Estimates, from a fitted model

# ML-estimated band gap [eV]; ML-estimated optical dielectric constant
ZrZnS3, 2.1 6.9
Rb2CeAs2S6, 1.9 4.57
KLaTe2S6, 2.0 6.2
Dy0.95La0.05Ni0.96Bi (F-43m), 0.06 18.4
AlCrP3 (Ama2), 0.49 14.8
K2Mg2Se2Te, 2.9 4.18
K0.67Cs0.33Cl, 8.3 2.28
K12GaB3O12, 4.2 2.40
Ba2Mn2Sb2Pd, 0.38 12.0
Sc0.19Al0.81N, 5.2 4.61
AuK4Na3Se10Ta2, 2.0 4.56
Cs2PbV2S6Cl2, 1.6 4.80
RbAg2TaS4, 2.5 4.68
KSmCdSe3, 2.4 5.5
MgO6Se3, 4.6 3.56
Zn2.4Cd0.6Sb2, 0.36 18.1